Learned estimates of DFT results for materials that may not exist (not calculations).

Calculations on a SrSn$_{0.5}$Ti$_{0.5}$O$_{3}$/KNbO$_{3}$ heterostructure (substrate: PrScO$_{3}$(001)) with an ML model of a dielectric-dependent hybrid with spin–orbit coupling (remark: this method failed a lab check) yield an E$_{v}$(SrSn$_{0.5}$Ti$_{0.5}$O$_{3}$) - E$_{v}$(KNbO$_{3}$) of -0.40 eV. With an ML model of a dielectric-dependent hybrid with spin–orbit coupling, we obtain for a β-Al$_{0.75}$In$_{0.25}$GaO$_{3}$/β-Al$_{0.5}$In$_{0.25}$Ga$_{1.25}$O$_{3}$ heterostructure (substrate: β-Ga$_{2}$O$_{3}$(010)) (remark: this method failed a lab check) an E$_{v}$(β-Al$_{0.75}$In$_{0.25}$GaO$_{3}$) - E$_{v}$(β-Al$_{0.5}$In$_{0.25}$Ga$_{1.25}$O$_{3}$) of -0.08 eV. Calculations on β-Al0.75In0.5Ga0.75O3/β-AlGaO3 on β-Al0.5Ga1.5O3(010) with an ML model of a dielectric-dependent hybrid with spin–orbit coupling (remark: this method failed a lab check) yield an E$_{v}$(β-Al$_{0.75}$In$_{0.5}$Ga$_{0.75}$O$_{3}$) - E$_{v}$(β-AlGaO$_{3}$) of 0.10 eV. With an ML model of a dielectric-dependent hybrid with spin–orbit coupling, we obtain for a LaScO$_{3}$/LaSc$_{0.25}$In$_{0.75}$O$_{3}$ heterostructure (substrate: LaScO$_{3}$(001)) (remark: this method failed a lab check) an E$_{v}$(LaScO$_{3}$) - E$_{v}$(LaSc$_{0.25}$In$_{0.75}$O$_{3}$) of -0.15 eV. With an ML model of a dielectric-dependent hybrid with spin–orbit coupling, we obtain for a Sr$_{0.5}$Pb$_{0.5}$SnO$_{3}$/YAl$_{0.5}$Lu$_{0.5}$O$_{3}$ heterostructure (substrate: PrScO$_{3}$(001)) (remark: this method failed a lab check) an E$_{v}$(Sr$_{0.5}$Pb$_{0.5}$SnO$_{3}$) - E$_{v}$(YAl$_{0.5}$Lu$_{0.5}$O$_{3}$) of 0.20 eV. With an ML model of a dielectric-dependent hybrid with spin–orbit coupling, we obtain for a K$_{0.5}$Ag$_{0.5}$NbO$_{3}$/KTaO$_{3}$ heterostructure (substrate: GdScO$_{3}$(001)) (remark: this method failed a lab check) an E$_{v}$(K$_{0.5}$Ag$_{0.5}$NbO$_{3}$) - E$_{v}$(KTaO$_{3}$) of 0.51 eV. With an ML model of a dielectric-dependent hybrid with spin–orbit coupling, we obtain for a SrSn$_{0.25}$Ti$_{0.75}$O$_{3}$/KTaO$_{3}$ heterostructure (substrate: LaAl$_{0.25}$Sc$_{0.75}$O$_{3}$(001)) (remark: this method failed a lab check) an E$_{v}$(SrSn$_{0.25}$Ti$_{0.75}$O$_{3}$) - E$_{v}$(KTaO$_{3}$) of 0.16 eV. Calculations on an AgNbO$_{3}$/KTa$_{0.25}$Nb$_{0.75}$O$_{3}$ heterostructure (substrate: GdScO$_{3}$(001)) with an ML model of a dielectric-dependent hybrid with spin–orbit coupling (remark: this method failed a lab check) yield an E$_{v}$(AgNbO$_{3}$) - E$_{v}$(KTa$_{0.25}$Nb$_{0.75}$O$_{3}$) of 0.76 eV.